| crystal | symmetry | system | functional | ionization energy [eV] |
|---|---|---|---|---|
| AgGaSi2P4 | Pc | (010) surface, from the bulk band edges | ML-r2SCAN | 5.38 |
| Cs4 Se9 Sn3 Sr1 (11-26) surface | R3 | from the bulk band edges | ML-HSE06 | 5.45 |